Estimated by a model fitted to DFT

Task: estimate the ML-estimated HSE06 result for a complex of La at a Si site and Mg on the Si site in 4H-SiC (remark: shallow levels aren't counted).
Answer: +1/0 thermodynamic level below the CBM 2.71 eV